{"compound": "CuInS2(110)/SrTiO3(110) interface, coincidence cell 2", "method": "ML-r²SCAN+rVV10 with HSE06 band edges", "valence band offset (CuInS2 relative to SrTiO3) [eV]": 2.2}
{"compound": "CaSr2As2", "space_group": "P-3m1", "system": "(10-11) surface", "method": "ML-r²SCAN+rVV10", "E_vac − E_VBM [eV]": 3.0}
{"compound": "Ta0.76Te0.14Nb0.1O2.43 glass", "method": "ML-r²SCAN+rVV10", "remark": "a learned potential made the glass", "formation energy per atom (E_form) [eV per atom]": -2.8}
{"compound": "CaCuGe", "space_group": "#187", "method": "ML-r²SCAN", "intrinsic resistivity at 300 K [μΩ cm]": 17}